Estimates for ideal, clean interfaces

Within ML-estimated r2SCAN+rVV10, a P-6m2 MoP(10-11)/Fm-3m TbAs(100) junction is found to have a separation work of 2.16 J m-2. Within ML-estimated r2SCAN+rVV10, I4/mmm Pt2Si(101) on I4/mcm Zr2Ni(110) is found to have a separation work of 4.12 J m-2. a film of Sc(0001) on berlinite-structured GaPO4(01−12) was studied in ML-estimated r2SCAN+rVV10 (remark: this method failed a lab check: a work of adhesion's change between two substrates), where its ideal work of separation (W_sep) equals 2.92 J m-2. a P6_3/mmc CuS(0001)/P6/mmm HfB2(0001) junction was studied in ML-estimated r2SCAN+rVV10, where its separation work equals 4.32 J m-2. Within ML-estimated r2SCAN+rVV10, an I4_1/amd TiO2(112)/I4_1/a BaWO4(001) junction is found to have a separation work of 1.07 J m-2. a Pm-3m BaNbO3(111)/I4/mmm Pa(101) junction was studied in ML-estimated r2SCAN+rVV10, where its separation work equals 3.13 J m-2. a R-3c Ga2O3(0001)/P-3m1 CaI2(0001) junction was studied in ML-estimated r2SCAN+rVV10, where its separation work equals 0.29 J m-2. P21/m Pt6Si5(001) on Pnma Co2Si(001) was studied in ML-estimated r2SCAN+rVV10, where its separation work equals 3.82 J m-2. Within ML-estimated r2SCAN+rVV10, a P4mm BaTiO3(110)/R-3m AgScO2(0001) junction is found to have a separation work of 1.3 J m-2. Cmcm ScGe(001) on P-4m2 Si3Ge(112) [diamond structure (110)] was studied in ML-estimated r2SCAN+rVV10 (remark: this method failed a lab check: work of separation), where its separation work equals 1.97 J m-2. a Cmcm TaB(111)/F-43m ScNiBi(110) junction was studied in ML-estimated r2SCAN+rVV10 (remark: this method failed a lab check: work of separation), where its separation work equals 2.92 J m-2. Within ML-estimated r2SCAN+rVV10, a P-3m1 SiTe2(0001)/P6_3/mmc VP(10-10) junction is found to have a separation work of 0.56 J m-2.